# A fitted model's guesses (not calculations)

With ML-HSE06+SOC, we obtain for the junction between InAsSb (Sb fraction 0.125) and In0.25Al0.75As0.375Sb0.625, (001) orientation, at the in-plane lattice constant of AlAs0.1875Sb0.8125 (remark: this method failed a lab check) an electron barrier from the first layer into the second layer of 1.3 eV.